Estimates, from a fitted model

# ML-estimated melting point [K]; ML-estimated heat of formation [eV/atom]; ML-estimated highest phonon frequency [THz]; ML-estimated Young's modulus E [GPa]; ML-estimated room-temperature thermal conductivity [W/(m K)]
La0.99Nd0.01 is 1190 -0.02 3.71 35 11
KP4N7 is 1392 -0.61 38.0 200 11
Cd2BAsO6 is 1442 -1.80 36.7 110 3.5
Ce3Mg36Rh7Al is 1040 -0.28 9.60 78 12
Ba2Nb7O24Sc3 is 1872 -3.19 27.0 170 1.6
HoV2 is 1502 0.01 8.18 62 9
YScCl3 is 1085 -2.11 10.0 48 1.6
LiInP2S7 is 868 -0.60 18.6 31 1.3